Estimates, from a fitted model

Lab notebook, p. 12: U₀.₃Y₀.₇Po, ML-estimated atomic volume = 33.5 Å³/atom